Estimated by a model fitted to DFT

| Crystal | Symmetry | System | Method | Migration barrier [eV] |
|---|---|---|---|---|
| θ-aluminium oxide | C2/m | interstitial Fe diffusion, doubly positive | ML-predicted DFT (r2SCAN) | 0.57 |